bilayer Pd3Ge2As2 / ML-r2SCAN+rVV10 (remark: this method failed a lab check) / interlayer separation energy: 0.492 J m⁻²
two-layer TaMnS3 slab / ML-r2SCAN+rVV10 (remark: this method failed a lab check) / interlayer separation energy: 0.338 J m⁻²
two-layer HfNBr slab / ML-r2SCAN+rVV10 (remark: this method failed a lab check) / interlayer separation energy: 0.254 J m⁻²
two-layer LiClO2 slab / ML-r2SCAN+rVV10 (remark: this method failed a lab check) / interlayer separation energy: 0.285 J m⁻²
bilayer CaBr2O4 / ML-r2SCAN+rVV10 (remark: this method failed a lab check) / interlayer separation energy: 0.364 J m⁻²
two-layer Cd2Se2O7F2 slab / ML-r2SCAN+rVV10 (remark: this method failed a lab check) / interlayer separation energy: 0.380 J m⁻²
two-layer ThS2Br2 slab / ML-r2SCAN+rVV10 (remark: this method failed a lab check) / interlayer separation energy: 0.210 J m⁻²
bilayer CdI2O6 / ML-r2SCAN+rVV10 (remark: this method failed a lab check) / interlayer separation energy: 0.789 J m⁻²
two-layer FeP2O4 slab / ML-r2SCAN+rVV10 (remark: this method failed a lab check) / interlayer separation energy: 0.295 J m⁻²
two-layer NbAsSe slab / ML-r2SCAN+rVV10 (remark: this method failed a lab check) / interlayer separation energy: 0.430 J m⁻²
two-layer Hg2Bi2S5 slab / ML-r2SCAN+rVV10 (remark: this method failed a lab check) / interlayer separation energy: 0.489 J m⁻²
bilayer HgNbTe3 / ML-r2SCAN+rVV10 (remark: this method failed a lab check) / interlayer separation energy: 0.375 J m⁻²
two-layer MgP2Se4 slab / ML-r2SCAN+rVV10 (remark: this method failed a lab check) / interlayer separation energy: 0.265 J m⁻²
bilayer RuOCl2 / ML-r2SCAN+rVV10 (remark: this method failed a lab check) / interlayer separation energy: 0.270 J m⁻²
two-layer V2InSe2 slab / ML-r2SCAN+rVV10 (remark: this method failed a lab check) / interlayer separation energy: 0.395 J m⁻²
two-layer CuTe slab / ML-r2SCAN+rVV10 (remark: this method failed a lab check) / interlayer separation energy: 0.344 J m⁻²
two-layer PtAs2O6 slab / ML-r2SCAN+rVV10 (remark: this method failed a lab check) / interlayer separation energy: 0.440 J m⁻²
two-layer TaPtTe5 slab / ML-r2SCAN+rVV10 (remark: this method failed a lab check) / interlayer separation energy: 0.348 J m⁻²
two-layer NiNBr slab / ML-r2SCAN+rVV10 (remark: this method failed a lab check) / interlayer separation energy: 0.249 J m⁻²
two-layer LuAsS4 slab / ML-r2SCAN+rVV10 (remark: this method failed a lab check) / interlayer separation energy: 0.239 J m⁻²
two-layer Pd2Te slab / ML-r2SCAN+rVV10 (remark: this method failed a lab check) / interlayer separation energy: 0.645 J m⁻²
two-layer FeMnTe4 slab / ML-r2SCAN+rVV10 (remark: this method failed a lab check) / interlayer separation energy: 0.424 J m⁻²
two-layer Bi4Te3Se3 slab / ML-r2SCAN+rVV10 (remark: this method failed a lab check) / interlayer separation energy: 0.292 J m⁻²
two-layer LuAgP2Se6 slab / ML-r2SCAN+rVV10 (remark: this method failed a lab check) / interlayer separation energy: 0.256 J m⁻²